Formula & Symmetry & Theory & Result \\
\hline
langasite Ba3Fe3NbSi2O14 & - & ML-r2SCAN+U and HSE06 & electronic dielectric constant 3.6 \\
SrMg2As2WO10 & P21/m & ML-r2SCAN+U and HSE06 & electronic dielectric constant 3.2 \\
CaW2O4(AsO4)2 & P21/c & ML-DFT (r2SCAN) & electronic dielectric permittivity ε_el (r2SCAN meta-GGA) 3.6 \\
Ce2N2S & P-3m1 & ML-hybrid DFT (HSE06) & electronic dielectric constant 10 \\
Mg3SnTe4 & P-4m2 & ML-r2SCAN+rVV10 and PBEsol+U & electronic dielectric constant 8 \\
BaHgO2 & Cmcm & ML-hybrid DFT (HSE06) & electronic dielectric constant 4.1 \\
CdInSeS & I212121 & ML-DFT (r2SCAN) & electronic dielectric permittivity ε_el (r2SCAN meta-GGA) 7.0 \\
Au3VO6 & Cmc21 & ML-hybrid DFT (HSE06) & electronic dielectric constant 6.2 \\
K3Tl5Br8 & R-3m & ML-DFT (r2SCAN) & electronic dielectric constant 3.7 \\
Li4Lu4Ge3CO16 & Pm & ML-DFT (r2SCAN) & electronic dielectric permittivity ε_el (r2SCAN meta-GGA) 3.3 \\
NbOBr3 & C2 & ML-hybrid DFT (HSE06) & electronic dielectric constant 4.4 \\
Ba24Mn7SbO40 & Imm2 & ML-hybrid DFT (HSE06) & electronic dielectric constant 4.1 \\
AgYTiSe4 & Imma & ML-hybrid DFT (HSE06) & electronic dielectric constant 10 \\
Be3MnSe4 & I-42m & ML-hybrid DFT (HSE06) & electronic dielectric constant 5.6 \\
Ag2AuAsS4 & P212121 & ML-hybrid DFT (HSE06) & electronic dielectric constant 6.7 \\
BaGa2SnS6 & P1 & ML-DFT (r2SCAN) & electronic dielectric constant 5.3 \\
Er(OH)Se & P21/c & ML-hybrid DFT (HSE06) & electronic dielectric constant 5.1 \\
FrAlF4 & P-62m & ML-hybrid DFT (HSE06) & electronic dielectric constant 2.1 \\
Cu2Si2S5 & F222 & ML-DFT (r2SCAN) & electronic dielectric permittivity ε_el (r2SCAN meta-GGA) 6.4 \\
Fe11O17 & C2/c & ML-hybrid DFT (HSE06) & electronic dielectric constant 6.3 \\
calcium indium oxide & Pnma & ML-hybrid DFT (HSE06) & electronic dielectric constant 4.0 \\
Li9GaP4Se4S12 & P-42c & ML-r2SCAN and r2SCAN+rVV10 & electronic dielectric constant 4.2 \\
Rb2TaNbO6 & P4mm & ML-DFT (r2SCAN) & electronic dielectric constant 4.5 \\
BaAl12Sn4O27 & P-3 & ML-hybrid DFT (HSE06) & electronic dielectric constant 3.3 \\